Formula	Functional	Electron barrier [eV]
Hf(0001) on Zr-ended SrZrO3(010) (orthorhombic perovskite structure)	ML-r2SCAN+rVV10 with HSE06 band edges	1.05
W (110) on KCl (110)	ML-r2SCAN+rVV10 with HSE06 band edges	2.09
Pb (111) on KCl (001)	ML-r2SCAN+rVV10 with HSE06 band edges	2.89
Ag(001) on SrF2(110) (fluorite structure)	ML-r2SCAN+rVV10 with HSE06 band edges	4.03